Rough figures, taken from calculations and perturbed at random.

The diffusional activation energy obtained with approximate r²SCAN for vacancy-mediated Re diffusion on the Ag sublattice in fcc silver (remark: The lowest form has the vacancy as far from the guest as the definition allows, so they may repel, and be kept together only by the definition) is 2.1 eV.
For reference, the approximate r²SCAN Em along [1 0 0] for interstitial As diffusion in polar orthorhombic hafnium oxide (singly negative) is 0.1 eV.
Approximate r²SCAN puts the grain boundary segregation energy for the lowest-energy site for K in Ni at 750 K at about -2.29 eV.
For the interface of KNbO3 with NaTaO3 on a (001) SrTiO3 substrate, the approximate dielectric-dependent hybrid+SOC band offset VBM(first layer) − VBM(second layer) is 0.3 eV.
